At the ML-r2SCAN+rVV10 with HSE06 band edges level, BiFeO₃(112̄0) (R3c) deposited on NbBO₄(110) (I4₁/amd) shows a valence offset (film less substrate) of 0.63 eV.
At the ML-r2SCAN+rVV10 with HSE06 band edges level, Fd-3m MgAl2O4(110) on I41/amd TiO2(101) shows a valence offset (film less substrate) of 0.04 eV.